Estimates, from a fitted model

Columns: ML-estimated direct band gap [electron volts]; ML-estimated energy gap [electronvolts]; ML-estimated shear modulus [GPa]; ML-estimated Debye temperature [kelvin]
BaLaCuSe3: 2.2, 2.09, 24.1, 210
Zn0.56Co0.44Te (P63mc): 1.1, 1.08, 20.3, 200
GeO0.3Se0.7: 1.4, 1.46, 17.7, 220
Ta0.63Hf0.37N0.5O1.5: 2.7, 2.21, 122, 460
GeIn6Te10: 1.1, 0.91, 12.8, 160
Pb0.79Sr0.21Ti0.995Mn0.005O3: 3.2, 3.32, 58, 360
Lu0.09Sn0.91S (Pnma): 1.3, 1.07, 21.2, 230
Ca3Ag2Sn2S8: 2.5, 2.27, 22.8, 260
MgS3: 2.9, 2.62, 23.4, 340
YbIn2O4: 2.5, 3.07, 60, 390
SnMg6Te10 (P3221): 1.3, 1.07, 14.5, 190
CuInSnS4: 1.5, 1.22, 28.3, 270
Fe2CoS4: 0.77, 0.46, 38.4, 370
Cs2SPt3Se6: 1.5, 1.16, 12.4, 150
SnIn6Se10: 1.8, 1.59, 14.8, 180
AsH3: 5.1, 5.30, 4.29, 180
Sb2.3As0.7S2 (C2/m): 1.0, 0.99, 20.1, 220
EuLiAs: 1.1, 0.87, 33.9, 270
Pb0.85Ba0.15Ti0.995Mn0.005O3: 3.3, 3.51, 48.5, 330
Cs2LiBi(IBr2)2: 3.0, 2.42, 7.8, 120
ZnAl0.4Ga1.6O4: 5.4, 4.84, 88, 580
MgHgS2 (Pmn21): 2.4, 2.41, 17.5, 210
Ag0.97Na0.03CoO2.058: 2.1, 1.58, 56, 370
Y1.48Bi0.52Te3: 0.8, 0.46, 23.6, 200
CuSbW2O8: 1.7, 1.76, 40.3, 330
RbCuN: 1.7, 1.36, 15.4, 210
SrDyAgSe3: 2.4, 2.14, 26.9, 220
Si0.059Ga0.0741Ge0.8519Sn0.015: 0.79, 0.68, 43.8, 340
CsNi2Se3: 1.1, 0.77, 11.0, 160
Bi2Te0.49S2.51: 0.75, 0.43, 20.2, 190
P2WO6: 2.8, 2.82, 29.5, 330
Be3AsN: 2.5, 1.60, 107, 740